Values estimated by a neural network for materials that may not exist (not first-principles results).

ML-r2SCAN run on tantalum nickel antimonide Ta2Ni3Sb (space group P63/mmc), (11-22) surface plane finished: WF = 4.25 eV